Estimates from a network trained on simulations for real and hypothetical materials (not first-principles results):

[ML-r2SCAN] Mg5Lu2(100) surface (space group C2/m): work function φ = 3.41 eV
[ML-r2SCAN+rVV10 with HSE06 band edges] Pd(001)/BeO(10−10) (wurtzite structure) interface: electron barrier height = 5.83 eV
[ML-r2SCAN+rVV10 with HSE06 band edges] SnS2(0001) [P-3m1] on a Ca3WO6(010) [P2_1/c] substrate, coincidence cell 2: valence band lineup (SnS2 measured from Ca3WO6) = 0.24 eV
[ML-r2SCAN] P (space group P6_3/mmc), dilute Pt dopant: solution energy relative to the elemental solute = 0.10 eV
[ML-r2SCAN] crystalline Bi3ZrC4 on amorphous HfO2 (remark: a learned potential made the glass): work of adhesion Wad for rigid separation = 1.04 J m⁻²
[ML-r2SCAN] BiIn2Al(BO3)4 (space group C2): r2SCAN high-frequency relative permittivity = 3.68
[ML-r2SCAN with HSE06 band edges] NbCr2 on a CdS(000-1) substrate (remark: this method failed a lab check): electron barrier height = 0.39 eV
[ML-r2SCAN+rVV10] LiLaS2 (space group R-3m): compression modulus = 45.8 GPa
[ML-r2SCAN] Pd3AuNb2Te12 (space group Pm) (remark: without LO-TO splitting): highest optical phonon frequency at Γ = 222 cm^-1
[ML-r2SCAN+rVV10] monolayer arsenene on Ta(110): work of adhesion W_adh for rigid separation = 3.23 J m⁻²
[ML-r2SCAN+rVV10 with HSE06 band edges] monolayer WSSe (Se side down) on Cu(100) (remark: this method failed a lab check): electron barrier height = 0.86 eV
[ML-r2SCAN0] ThVO4F (space group C2/m) (remark: without LO-TO splitting): highest optical phonon frequency at Γ = 991 cm^-1
[ML-r2SCANh] K4MgBi2 (space group R-3m): εs = 9.1
[ML-r2SCAN+U] ZnMn(CO3)2 (space group R-3), at 300 K: lattice thermal conductivity κl in the absence of isotopic disorder = 5.5 W/m·K
[ML-r2SCAN] YRu2IrC (space group P-1): ħω_p (r²SCAN) = 3.83 eV
[ML-r2SCAN] MnW3Co8Ga4 (space group Amm2): compression modulus = 215 GPa
[ML-r2SCAN] NbH2 on diamond(001): interface energy E_int = 3.58 J m⁻²
[ML-r2SCAN+rVV10 with HSE06 band edges] Os(0001)/ZrO2(111) (baddeleyite structure) interface: electron barrier height = 1.75 eV
[ML-r2SCAN] SrRh (space group Pnma): shear elastic modulus = 22.4 GPa
[ML-G0W0 with spin-orbit coupling] Zr3TeO8 (space group P1): estimated electronic band gap = 4.61 eV
[ML-HSE06] Sr5Ta4O15 (space group C2/m): E_form = -3.15 eV/atom
[ML-r2SCAN] Mo2Nb5Mn(111) surface (space group Pmm2): surface energy γ = 2.65 J m⁻²
[ML-r2SCAN on a learned potential's paths] YNi4Cu (space group P-6m2), Cu migration by the interstitial mechanism, path: the easiest: E_mig = 0.50 eV
[ML-r2SCAN+rVV10] Pb4O5 (space group I4/m): shear elastic modulus = 19.7 GPa
[ML-r2SCAN] La3NiRhAuSe6O3 (space group P2_1/c): shear elastic modulus = 30.8 GPa
[ML-r2SCAN] a-Si0.85Sr0.15OxNy (N/(N+O) = 0.3) (remark: a learned potential made the glass): energy of formation (E_form) = -2.35 eV/atom
[ML-r2SCAN+rVV10 with HSE06 band edges] Cr2AlC(0001) [P6_3/mmc] on top of Si2N2O(010) [Cmc2_1], coincidence cell 3 (remark: this method failed a lab check): electron barrier height = 3.73 eV
[an ML model of the study of adsorption in HSE06 (starting from r2SCAN's structures)] Co3Ga4(132) surface (space group Cmmm): DFT-HSE06 adsorption energy of atomic nitrogen = 0.23 eV
[ML-r2SCAN] Sr3MgPt3 (space group Cmcm): plasma frequency ωp = 3.09 eV
[ML-r2SCAN] MnIr5 (space group Pmma): plasma frequency ωp = 4.58 eV
[ML-RPBE] InSi (space group Immm), (103) surface: E_ads(C) from RPBE = 3.12 eV
[ML-r2SCAN] LaAu4Ge2(201) surface (space group Cmmm): work function φ = 4.30 eV